Estimates from a network trained on simulations for known or invented materials (not first-principles results)

[ML-r2SCAN+rVV10 with HSE06 band edges] P4/mmm FePd(101) on Pnma CuSbS2(001) (remark: this method failed a lab check): Φ_Bn = 0.57 eV
[ML-r2SCAN+rVV10 with HSE06 band edges] PtTe/arsenene monolayer junction (remark: this method failed a lab check): Φ_Bn = 1.10 eV
[ML-r2SCAN+rVV10 with HSE06 band edges] Pm-3m VTc(100) on Fm-3m GeTe(110) (remark: this method failed a lab check): Φ_Bn = 0.37 eV
[ML-r2SCAN] rhombohedral Cs8AgTl3In5Ga3 (R-3): ε_∞ (r2SCAN) = 10.1
[ML-r2SCAN+rVV10] rhombohedral HgGe2I4 (R-3m): effective mass of electrons = 0.34 m_0
[ML-r2SCAN+rVV10] PtTe/Bi2Te3 monolayer junction: unrelaxed interfacial cleavage energy = 0.31 J m-2
[ML-r2SCAN] Mo in Ru at 700 K: Gibbs free energy of grain boundary segregation = -0.15 eV
[ML-r2SCAN] rhombohedral Be6MnF12 (R-3) (remark: without LO-TO splitting): ω_max(Γ) = 1003 cm-1